Output of a DFT surrogate for possibly hypothetical materials (not first-principles results).

Calculations on monolayer ZrS3 supported on IrO2 (110) with ML-r2SCAN+rVV10 with HSE06 band edges (remark: this method failed a lab check) yield an n-type Schottky barrier height of 0.75 eV.